At the ML-r2SCAN+rVV10 with HSE06 band edges level, monolayer WSSe (Se side down) on a TiC(100) electrode (remark: this method failed a lab check) shows an electron barrier of 1.20 eV.

At the ML-r2SCAN+rVV10 with HSE06 band edges level, monolayer GeSe on Pd(100) (remark: this method failed a lab check) shows an electron barrier of 0.84 eV.

At the ML-r2SCAN+rVV10 with HSE06 band edges level, monolayer Bi2Se3 on a Sb(0001) electrode (remark: this method failed a lab check) shows an electron barrier of -0.72 eV.

According to ML-r2SCAN+rVV10 with HSE06 band edges, monolayer BiOBr on a Fe(110) electrode (remark: this method failed a lab check) has an electron barrier of -0.56 eV.

At the ML-r2SCAN+rVV10 with HSE06 band edges level, monolayer ZrNCl on a Cd(0001) electrode (remark: this method failed a lab check) shows an electron barrier of 0.12 eV.

According to ML-r2SCAN+rVV10 with HSE06 band edges, monolayer SnSe2 on TiN(100) (remark: this method failed a lab check) has an electron barrier of 0.01 eV.

At the ML-r2SCAN+rVV10 with HSE06 band edges level, monolayer Bi2Se3 on a MoSi2(110) electrode (remark: this method failed a lab check) shows an electron barrier of -0.78 eV.

At the ML-r2SCAN+rVV10 with HSE06 band edges level, monolayer MoS2 on a Hf(0001) electrode (remark: this method failed a lab check) shows an electron barrier of 0.88 eV.